Surrogate-model predictions for possibly hypothetical materials (not calculations).

[ML-r²SCAN] amorphous SiO2/HfO2 with an oxide layer of 50% Eu and 50% Ho (remark: a learned potential made the glass; this method failed a lab check; the HfO2 is largely crystalline): threshold-voltage change (ΔVTH) = -0.395 V
[ML-r²SCAN+rVV10] 2L-Pt2TlS3 (remark: this method failed a lab check): ideal work of separation = 0.486 J/m²
[ML-r²SCAN] BiLaO6Sr2 in No. 148: optical permittivity ε_opt = 4.17
[ML-r²SCAN with HSE06's shift] amorphous Ta72Si17Al11 oxide (remark: a learned potential made the glass; this method failed a lab check): predicted Tauc gap = 4.82 eV
[ML-r²SCAN+rVV10] Co(0001) on HfO2(110) (polar orthorhombic hafnia structure) (remark: this method failed a lab check): work of separation W_sep = 1.76 J/m²
[ML-r²SCAN] Ga6Ir2Pt3Rh3Y6 in No. 87: elastic shear modulus = 48.4 GPa
[ML-HSE06] Ba17Hf6O36W in No. 1: predicted energy gap = 2.70 eV
[ML-r²SCAN] InO3P in No. 4, 300 K: phonon thermal conductivity of the isotopically pure crystal = 0.90 W/(m K)